ML estimates for real and hypothetical materials.

Task: estimate the ML-r2SCAN result for orthorhombic Ca<sub>3</sub>Pt<sub>2</sub>Au (Cmmm, orthorhombic).
Answer: predicted band gap 0.00 eV

Task: estimate the ML-r2SCAN result for tetragonal La<sub>2</sub>Ni<sub>6</sub>P<sub>5</sub>O<sub>17</sub> (I4<sub>1</sub>/amd, tetragonal).
Answer: predicted band gap 0.00 eV

Q: What does ML-r2SCAN give for Hf4CoBi2 (I4/mcm)?
A: The predicted band gap is 0.00 eV.

Task: estimate the ML-r2SCAN+rVV10 result for orthorhombic MgPtAs (Pnma, orthorhombic).
Answer: predicted band gap 0.00 eV

Q: What does ML-r2SCAN give for BiAg2SnO4 (P42/mmc)?
A: The predicted band gap is 0.00 eV.

Task: estimate the ML-r2SCAN+rVV10 result for orthorhombic Mg<sub>2</sub>BN<sub>2</sub>Cl (Pbca, orthorhombic).
Answer: predicted band gap 4.08 eV

Task: estimate the ML-r2SCAN result for CrAgSi2 (P4mm).
Answer: predicted band gap 0.00 eV

Task: estimate the ML-r2SCAN result for Ca2LaNi6In3 (R-3m).
Answer: predicted band gap 0.00 eV

Q: What does ML-r2SCAN give for tetragonal ScSnTe (P4/nmm, tetragonal)?
A: The predicted band gap is 0.00 eV.

Task: estimate the ML-r2SCAN result for triclinic Ba<sub>2</sub>SiWO<sub>6</sub> (P-1, triclinic).
Answer: predicted band gap 0.38 eV

Q: What does ML-r2SCAN give for tetragonal CsNa<sub>8</sub>In<sub>14</sub>Ag<sub>10</sub>Hg<sub>4</sub> (P4/mmm, tetragonal)?
A: The predicted band gap is 0.00 eV.

Q: What does ML-r2SCAN give for triclinic NaGdMg<sub>6</sub>Ga<sub>8</sub>Al<sub>8</sub>O<sub>32</sub> (P1, triclinic)?
A: The predicted band gap is 4.18 eV.

Task: estimate the ML-r2SCAN+rVV10 result for monoclinic Li<sub>4</sub>CaMo<sub>3</sub>O<sub>12</sub> (P2<sub>1</sub>/c, monoclinic).
Answer: predicted band gap 4.33 eV

Task: estimate the ML-r2SCAN result for hexagonal LiInSi (P6<sub>3</sub>mc, hexagonal).
Answer: predicted band gap 0.13 eV

Task: estimate the ML-r2SCAN result for K2CuPdF6 (Fm-3m).
Answer: predicted band gap 0.20 eV

Task: estimate the ML-PBEsol result for LiEr2GaH2 (P63/mmc) (remark: 4f levels left out).
Answer: predicted band gap 0.00 eV

Task: estimate the ML-r2SCAN result for tetragonal Nb<sub>8</sub>Ir (I4/mmm, tetragonal).
Answer: predicted band gap 0.00 eV

Q: What does ML-r2SCAN+rVV10 give for SrSb2F12 (P-1)?
A: The predicted band gap is 5.76 eV.

Q: What does ML-r2SCAN give for CaYSe2 (R-3m)?
A: The predicted band gap is 0.00 eV.

Q: What does ML-r2SCAN give for cubic Zr<sub>10</sub>Ti<sub>2</sub>Zn<sub>3</sub>In<sub>3</sub>C<sub>5</sub> (F-43m, cubic)?
A: The predicted band gap is 0.00 eV.

Q: What does ML-r2SCAN give for monoclinic RhGe<sub>13</sub>Si<sub>17</sub>P (Pm, monoclinic)?
A: The predicted band gap is 0.00 eV.

Task: estimate the ML-r2SCAN result for Th6Sc2O (Fm-3m).
Answer: predicted band gap 0.00 eV

Q: What does ML-r2SCAN give for Ni7Ru (Fm-3m)?
A: The predicted band gap is 0.00 eV.

Q: What does ML-r2SCAN give for orthorhombic V<sub>2</sub>Mn<sub>3</sub>Al (Cmmm, orthorhombic)?
A: The predicted band gap is 0.00 eV.

Task: estimate the ML-r2SCAN result for rhombohedral CoCrN<sub>2</sub> (R3m, rhombohedral).
Answer: predicted band gap 0.00 eV

Q: What does ML-r2SCAN+U give for monoclinic Ca<sub>3</sub>Fe<sub>3</sub>(AsO<sub>4</sub>)<sub>4</sub> (P2<sub>1</sub>/c, monoclinic)?
A: The predicted band gap is 2.37 eV.

Task: estimate the ML-r2SCAN result for monoclinic B<sub>7</sub>AsP<sub>6</sub> (C2, monoclinic).
Answer: predicted band gap 1.34 eV

Task: estimate the ML-r2SCAN+rVV10 result for orthorhombic AgCuCdSnSe<sub>4</sub> (Fmmm, orthorhombic).
Answer: predicted band gap 0.00 eV

Task: estimate the ML-r2SCAN result for hexagonal Be<sub>2</sub>CN<sub>2</sub> (P6<sub>3</sub>/mmc, hexagonal).
Answer: predicted band gap 1.56 eV

Task: estimate the ML-r2SCAN result for monoclinic Rb<sub>2</sub>BeI<sub>2</sub>Cl<sub>2</sub> (Pc, monoclinic).
Answer: predicted band gap 4.94 eV

Q: What does ML-r2SCAN give for triclinic YMg<sub>2</sub>Co (P-1, triclinic)?
A: The predicted band gap is 0.00 eV.

Task: estimate the ML-r2SCAN+rVV10 result for C16H12FIO2S (P-1).
Answer: predicted band gap 3.15 eV